Estimated by a model fitted to DFT

When Al on the Hf site paired with a Cu_i interstitial in HfZrO4 [Pc] (an ordered alloy) is calculated with ML-predicted HSE06, the binding energy (attraction positive) for Al_Hf(-1) + Cu_i(+1) → Al_Hf–Cu_i(0) is 0.9 eV. When substitutional Zr on the Si site next to substitutional Ca on the Si site in β-Si3N4 is calculated with surrogate HSE06, the equilibrium binding energy at the conduction band's bottom is -1.79 eV. When a complex of a C atom occupying a Sc site and a N interstitial in bixbyite Sc2O3 is calculated with ML-HSE06, the pair binding energy for a Fermi level at mid-gap is 2.31 eV. When the first-neighbour pair formed by the Hf monovacancy and Fe on the Hf sublattice in o-HfO2 [Pca21] is calculated with surrogate HSE06, the binding energy (positive if they attract) (between neutral defects) is 0.57 eV. We ran ML-estimated HSE06 on the C_i defect as a nearest neighbour of the Bi_Ge substitutional defect in diamond-cubic Ge [Fd-3m] and found that its binding energy, neutral complex from neutral partners is 0.69 eV. When a nearest-neighbor pair of the O vacancy and a Cd_Y substitution in cubic Y2O3 [Ia-3] is calculated with ML-predicted HSE06, the charge-neutral pair binding energy is 4.13 eV. We ran ML-estimated HSE06 on the O_P-C_i pair in zinc-blende InP and found that its binding energy (positive if they attract) (between neutral defects) is 1.6 eV. When the H_i-Ni_i complex in rutile SnO2 is calculated with ML-HSE06, the binding energy for E_F pinned at mid-gap is -0.61 eV. When Sc on Al's site next to interstitial K in θ-Al2O3 is calculated with surrogate HSE06, the binding energy with pair and constituents neutral is 0.14 eV. When a Ni atom at an interstitial site beside an extra, interstitial Na atom in silicon is calculated with surrogate HSE06, the binding energy with the Fermi level at mid-gap is 0.06 eV. When In on Si's site next to N on Si's site in 3C-SiC [F-43m] is calculated with surrogate HSE06, the pair binding energy for a Fermi level at the conduction band's bottom is 0.71 eV. We ran ML-predicted HSE06 on the Nb_W-Ti_W pair in 2H-WSe2 and found that its binding energy of the complex formed via Nb_W(-1) + Ti_W(-1) → Nb_W–Ti_W(-2) is -0.53 eV. When an Y_Ga substitution beside Te on the As site in zinc-blende GaAs [F-43m] is calculated with ML-predicted HSE06, the pair binding energy (Te_As(+1) + Y_Ga(0) → Te_As–Y_Ga(+1)) is 0.05 eV. When La substituting for Zr next to Te in place of one O atom in baddeleyite (ZrO2) is calculated with ML-HSE06, the binding energy (positive if they attract) (La_Zr(-1) + Te_O(0) → La_Zr–Te_O(-1)) is 0.53 eV. We ran ML-estimated HSE06 on a complex of a Hf atom occupying a Ga site and interstitial Li in monoclinic Ga2O3 and found that its binding energy with pair and constituents neutral is -0.39 eV. We ran estimated HSE06 on Re occupying one Mg site next to the Li_i defect in MgO [Fm-3m] and found that its charge-conserving binding energy for Re_Mg(+3) + Li_i(+1) → Re_Mg–Li_i(+4) is -1.22 eV. When the nearest-neighbour configuration of Ti substituting for Al and W occupying one Al site in 2H-AlN is calculated with surrogate HSE06, the pair binding energy (Ti_Al(+1) + W_Al(+2) → Ti_Al–W_Al(+3)) is -1 eV. When Zr on the Ti site beside a Ca_Ti substitution in anatase TiO2 [I41/amd] is calculated with ML-estimated HSE06, the binding energy (positive if they attract) (Fermi level at the conduction band's bottom) is -0.07 eV. When the As_O-Ca_In complex in bixbyite In2O3 [Ia-3] is calculated with ML-predicted HSE06, the binding energy of the neutral pair is 2.06 eV. When a cobalt interstitial beside calcium at a gallium site in InGaZnO4 [P2/m] (an ordered alloy) is calculated with ML-estimated HSE06, the binding energy for E_F pinned at the valence band's top is 0.63 eV. When the first-neighbour pair formed by the Mn interstitial and interstitial Li in wurtzite GaN [P63mc] is calculated with ML-HSE06, the binding energy of the complex formed via Li_i(+1) + Mn_i(0) + e⁻ → Li_i–Mn_i(0) is 0.29 eV. We ran estimated HSE06 on interstitial Cu next to interstitial Fe in C [Fd-3m] and found that its binding energy with the Fermi level at the conduction band's bottom is 1.54 eV. When the Zr_Sr substitutional defect and one Be atom in place of a host Ti atom side by side in tetragonal SrTiO3 is calculated with ML-predicted HSE06, the stabilization energy of the pair in Be_Ti(-2) + Zr_Sr(+1) → Be_Ti–Zr_Sr(-1) is 0.17 eV. We ran ML-estimated HSE06 on an Y atom occupying a La site paired with Zn at a La site in hexagonal La2O3 and found that its binding energy (positive if they attract) (Fermi level at the conduction band's bottom) is 0 eV. When B on Si's site next to Te on O's site in hafnon, HfSiO4 is calculated with ML-HSE06, the binding energy (positive if they attract) (B_Si(-1) + Te_O(0) → B_Si–Te_O(-1)) is 1.13 eV. When a complex of the Cl interstitial and the Al_Si substitutional defect at nearest-neighbour separation in orthorhombic Si2N2O is calculated with estimated HSE06, the binding energy of the complex formed via Al_Si(-1) + Cl_i(-1) → Al_Si–Cl_i(-2) is -0.27 eV. When a complex of an interstitial vanadium atom and an interstitial Na atom in alpha-quartz GeO<sub>2</sub> is calculated with estimated HSE06, the binding energy of the complex (energy released on pairing) for neutral pair from neutral constituents is 2.07 eV. When substitutional Be on the Zn site in the first coordination shell of a vacant O site in wurtzite ZnO [P63mc] is calculated with ML-predicted HSE06, the binding energy associated with Be_Zn(0) + v_O(+2) → Be_Zn–v_O(+2) is 0.64 eV. We ran surrogate HSE06 on a complex of hafnium at a cadmium site and iodine replacing a tellurium atom in zinc-blende CdTe and found that its binding energy (attraction positive) for Hf_Cd(0) + I_Te(+1) → Hf_Cd–I_Te(+1) is 0.34 eV.